Calculated results with some random noise added

We ran approximate HSE06 on the H–N complex (H_i–N_Si) in diamond cubic Si and found that its binding energy (positive if they attract) (between neutral defects) is 2.82 eV. We ran approximate HSE06 on the vacancy–N complex (V_P–N_P) in zinc-blende GaP (space group No. 216) (remark: N_P–v_P can rearrange into a lower defect; v_P can rearrange into a lower defect) and found that its binding energy (positive if they attract) (N_P(0) + v_P(+1) → N_P–v_P(+1)) is 0.4 eV. We ran approximate HSE06 on the vacancy–N complex (V_In–N_O) in InGaZnO4 (space group No. 10) (alloy in an ordered configuration) (remark: N_O–v_In(+2) may not be converged) and found that its transition level above valence band (+2/+1) is 2.51 eV. When the Ca–C complex (Ca_Ga–C_N) in wurtzite GaN (space group No. 186) is calculated with approximate HSE06 (remark: C_N–Ca_Ga(+4) may not be converged; the host may rearrange around C_N(+3)), the binding energy (positive if they attract) (C_N(+3) + Ca_Ga(+1) → C_N–Ca_Ga(+4)) is 3.65 eV. When the F–C complex (F_O–C_Si) in alpha-quartz SiO2 is calculated with approximate HSE06 (remark: the host may rearrange around F_O(0)), the binding energy (positive if they attract) (C_Si(0) + F_O(0) → C_Si–F_O(0)) is 2.74 eV. We ran approximate HSE06 on the P–P complex (P_Ge–P_Ge) in diamond-cubic Ge (space group No. 227) and found that its binding energy (positive if they attract) (P_Ge(+1) + P_Ge(+1) + 2 e⁻ → P_Ge–P_Ge(0)) is 0.47 eV. We ran approximate HSE06 on the Be–As complex (Be_Si–As_Si) in 4H-SiC (remark: at or just beyond a band edge in HSE06) and found that its transition level above valence band (+1/0) is 0.03 eV. We ran approximate HSE06 on the Zn–Si complex (Zn_Ga–Si_As) in zinc-blende GaAs (space group No. 216) and found that its transition level above valence band (-1/-2) is 0.45 eV. When the vacancy–Hf complex (V_Al–Hf_Al) in wurtzite AlN is calculated with approximate HSE06 (remark: v_Al can rearrange into a lower defect), the binding energy (positive if they attract) (between neutral defects) is 4.3 eV. When the H–B complex (H_i–B_Mg) in B1 MgO is calculated with approximate HSE06, the binding energy (positive if they attract) (Fermi level at mid-gap) is 1.25 eV. When the H–H complex (H_i–H_i) in 2H-MoS2 (space group No. 194) is calculated with approximate HSE06, the binding energy (positive if they attract) (H_i(0) + H_i(0) → H_i–H_i(0)) is 1.75 eV. We ran approximate HSE06 on Mg on In's site next to a vacancy of In in bixbyite In2O3 (space group Ia-3) and found that its binding energy (positive if they attract) (Mg_In(-1) + v_In(0) → Mg_In–v_In(-1)) is 0.42 eV. When the C–Be complex (C_B–Be_B) in c-BN is calculated with approximate HSE06, the binding energy (positive if they attract) (Be_B(-1) + C_B(+1) → Be_B–C_B(0)) is 0.48 eV. We ran approximate HSE06 on the H–Ca complex (H_i–Ca_Zr) in monoclinic ZrO2 (remark: the host may rearrange around Ca_Zr–H_i(+1)) and found that its transition level above valence band (+1/-1) is 1.19 eV. We ran approximate r2SCAN on migration of the Mo interstitial in anatase TiO2 (space group No. 141) (+4 charge state) (remark: If the spin changes on the way, to 2 unpaired electrons, the barrier in r2SCAN could be as low as 1.45 eV; If the spin changes on the way, to 2 unpaired electrons, the barrier in HSE06 could be as low as 1.45 eV) and found that its migration barrier (in all three dimensions) is 1.92 eV. We ran approximate HSE06 on a vacancy of Ge next to a vacancy of Si in zinc-blende SiGe (space group F-43m) (an ordered alloy) (remark: v_Ge–v_Si can rearrange into a lower defect) and found that its transition level above valence band (-1/-2) is 0.89 eV. When the vacancy–P complex (V_O–P_Ge) in α-quartz GeO2 (space group No. 152) is calculated with approximate HSE06 (remark: P_Ge–v_O(+3) has rearranged away from the named sites; P_Ge–v_O(+3) may not be converged), the transition level below conduction band (+3/+1) is 3.15 eV. When migration of the Ge interstitial in β-Ga2O3 (space group No. 12) (+2 charge state) is calculated with approximate r2SCAN, the migration barrier (along [0 1 0]) is 0.76 eV. We ran approximate HSE06 on the vacancy–F complex (V_O–F_O) in alpha-Al2O3 (space group No. 167) and found that its transition level above valence band (+2/+1) is 3.45 eV. We ran approximate HSE06 on Mg on Al's site next to Mg on Al's site in rhombohedral LaAlO3 (space group R-3c) (remark: the host may rearrange around Mg_Al–Mg_Al(+1); the host may rearrange around Mg_Al–Mg_Al(0)) and found that its transition level above valence band (+1/0) is 0.38 eV. When Ti on Hf's site next to interstitial F in monoclinic HfO2 (space group P21/c) is calculated with approximate HSE06 (remark: Ti_Hf–F_i can rearrange into a lower defect), the transition level above valence band (-1/-2) is 4.12 eV. When F on O's site next to N on O's site in Si2N2O (space group Cmc21) is calculated with approximate HSE06, the binding energy (positive if they attract) (F_O(+1) + N_O(-1) → F_O–N_O(0)) is 0.67 eV. We ran approximate HSE06 on the Al–Al complex (Al_La–Al_La) in hexagonal La2O3 and found that its binding energy (positive if they attract) (Fermi level at mid-gap) is 0.09 eV. We ran approximate HSE06 on the Y–Sr complex (Y_Zr–Sr_Hf) in ordered Hf0.5Zr0.5O2 (space group No. 7) (alloy in an ordered configuration) (remark: the host may rearrange around Sr_Hf–Y_Zr(+1); the host may rearrange around Sr_Hf–Y_Zr(0)) and found that its transition level above valence band (+1/0) is 1.12 eV.